Output of a DFT surrogate for possibly hypothetical materials

With ML-r2SCAN+rVV10, we obtain for YBi3Se3S3 (space group R3m) a F_vib(100 K) of 18 meV/atom. With ML-r2SCAN, we obtain for Lu3BiO6 (space group P-1) a F_vib(100 K) of 50 meV/atom. Calculations on SrS2 (space group I4/mcm) with ML-r2SCAN+rVV10 yield a F_vib(100 K) of 31 meV/atom. With ML-r2SCAN+rVV10, we obtain for Mn4Se3SO4 (space group Cmcm) a F_vib(100 K) of 48 meV/atom. Calculations on Th3Cu3Te7S2 (space group P3m1) with ML-r2SCAN+rVV10 yield a F_vib(100 K) of 14 meV/atom. Calculations on GeRhTe (space group P21/c) with ML-r2SCAN yield a F_vib(100 K) of 28 meV/atom. Calculations on Na3ScIn2S6 (space group C2/m) with ML-r2SCAN+rVV10 yield a F_vib(100 K) of 31 meV/atom. With ML-r2SCAN+U+rVV10, we obtain for FrKMnCl4 (space group P21/m) a F_vib(100 K) of 14 meV/atom.